Task: estimate the ML-r2SCAN+rVV10 result for Ca2LuS3Br [Cc].
Answer: formation energy per atom -2.37 eV/atom

Task: estimate the ML model of a dielectric-dependent hybrid with spin–orbit coupling result for PbSnO$_{3}$/Ba$_{0.5}$Sr$_{0.5}$Sn$_{0.5}$Ti$_{0.5}$O$_{3}$ grown on SrTiO$_{3}$(001) (remark: this method failed a lab check).
Answer: CBO (Ba$_{0.5}$Sr$_{0.5}$Sn$_{0.5}$Ti$_{0.5}$O$_{3}$ − PbSnO$_{3}$) 1.19 eV

Task: estimate the ML-r2SCAN+rVV10 result for CuAu(101) on a Ga$_{2}$O$_{3}$(11−20) (corundum type) substrate (remark: this method failed a lab check).
Answer: work of separation 1.05 J m⁻²

Task: estimate the ML-r2SCAN+rVV10 on a learned potential's paths result for Sn diffusing interstitially in Ir$_{6}$Sn$_{9}$Ca$_{10}$ [Immm, no. 71] (path: the easiest).
Answer: migration energy barrier 0.65 eV

Task: estimate the ML-LDA result for Sn$_{3}$GaLi$_{9}$O$_{4}$ [P3m1, no. 156].
Answer: estimated electronic band gap 0.00 eV

Q: What does ML-r2SCAN give for RuTa$_{2}$Hf$_{2}$ [I4/mmm, no. 139]?
A: The shear modulus is 76 GPa.

Task: estimate the ML-r2SCAN result for a dilute Co impurity in P [I4$_{1}$/amd, no. 141].
Answer: enthalpy of dissolution of the solute from its elemental form 0.08 eV

Task: estimate the ML-r2SCAN result for Pt$_{3}$La$_{2}$ [Immm, no. 71].
Answer: plasma frequency 3.76 eV